Ba3Rh2O7 (space group I4/mmm) was studied in ML-r2SCAN, where its bulk modulus K equals 131 GPa.